Estimated by a model fitted to DFT

alpha-Al2O3 in R-3c, Fe on Al's site next to interstitial Cu by estimated hybrid DFT (HSE06) -> binding energy E_b (Fe_{Al}⁻ + Cu_{i}⁺ -> (Fe_{Al}–Cu_{i})⁰, energy released on pairing) 1.12 eV
wurtzite GaN in P63mc, Hf on Ga's site next to K on Ga's site by estimated hybrid DFT (HSE06) -> binding energy E_b (Hf_{Ga}⁺ + K_{Ga}⁻ -> (Hf_{Ga}–K_{Ga})⁰, energy released on pairing) 0.7 eV
zincblende BN, magnesium at the boron position adjacent to a boron-site vacancy (Mg_{B}–V_{B}) by surrogate hybrid DFT (HSE06) -> binding energy E_b (Mg_{B}⁻ + V_{B}²⁻ -> (Mg_{B}–V_{B})³⁻, energy released on pairing) -0.16 eV
periclase (MgO), beryllium at the magnesium position adjacent to gallium at the magnesium position (Be_{Mg}–Ga_{Mg}) by ML-hybrid DFT (HSE06) -> binding energy E_b (Fermi energy at the conduction band edge, energy released on pairing) 0.63 eV
wurtzite BeO, fluorine at the oxygen position adjacent to nitrogen in an interstitial position (F_{O}–N_{i}) by estimated hybrid DFT (HSE06) -> binding energy E_b (F_{O}⁺ + N_{i}⁺ -> (F_{O}–N_{i})²⁺, energy released on pairing) -0.33 eV
monoclinic HfO2, fluorine in an interstitial position adjacent to lithium in an interstitial position (F_{i}–Li_{i}) by ML-hybrid DFT (HSE06) -> binding energy E_b (neutral defects, energy released on pairing) 4.83 eV
Cu2O in Pn-3m, Be on Cu's site next to Cl on O's site by ML-hybrid DFT (HSE06) -> binding energy E_b (Be_{Cu}⁺ + Cl_{O}⁻ -> (Be_{Cu}–Cl_{O})⁰, energy released on pairing) 1.26 eV
CaF2 in No. 225, beryllium at the calcium position adjacent to manganese in an interstitial position (Be_{Ca}–Mn_{i}) by ML-hybrid DFT (HSE06) -> binding energy E_b (neutral defects, energy released on pairing) 1.38 eV
monoclinic ZrO2 in P21/c, Te on O's site next to a vacancy of Zr by ML-hybrid DFT (HSE06) -> binding energy E_b (Te_{O}⁰ + V_{Zr}⁴⁻ -> (Te_{O}–V_{Zr})⁴⁻, energy released on pairing) 2.19 eV
zinc-blende ZnS in F-43m, Cu on Zn's site next to Mo on Zn's site by ML-hybrid DFT (HSE06) -> binding energy E_b (Cu_{Zn}⁻ + Mo_{Zn}²⁺ -> (Cu_{Zn}–Mo_{Zn})⁺, energy released on pairing) 0.89 eV
HfZrO4 in Pc, B on Zr's site next to Cu on Zr's site, an ordered alloy by ML-predicted hybrid DFT (HSE06) -> binding energy E_b (B_{Zr}⁻ + Cu_{Zr}²⁻ -> (B_{Zr}–Cu_{Zr})³⁻, energy released on pairing) 0.38 eV
zincblende InP, lithium at the indium position adjacent to an indium self-interstitial (Li_{In}–In_{i}) by ML-estimated hybrid DFT (HSE06) -> binding energy E_b (Li_{In}²⁻ + In_{i}³⁺ -> (Li_{In}–In_{i})⁺, energy released on pairing) 3.23 eV
Si2N2O in No. 36, beryllium in an interstitial position adjacent to hydrogen in an interstitial position (Be_{i}–H_{i}) by ML-hybrid DFT (HSE06) -> binding energy E_b (Fermi energy at the conduction band edge, energy released on pairing) 0.44 eV
wurtzite AlN in No. 186, hafnium at the aluminum position adjacent to manganese at the aluminum position (Hf_{Al}–Mn_{Al}) by surrogate hybrid DFT (HSE06) -> binding energy E_b (Fermi energy at the valence band edge, energy released on pairing) -1.06 eV
cubic In2O3, calcium at the indium position adjacent to sulfur at the oxygen position (Ca_{In}–S_{O}) by ML-estimated hybrid DFT (HSE06) -> binding energy E_b (neutral defects, energy released on pairing) 1.19 eV
diamond cubic Si in No. 227, molybdenum substitutional adjacent to copper in an interstitial position (Mo_{Si}–Cu_{i}) by surrogate hybrid DFT (HSE06) -> binding energy E_b (Mo_{Si}⁰ + Cu_{i}⁰ -> (Mo_{Si}–Cu_{i})⁰, energy released on pairing) 0.68 eV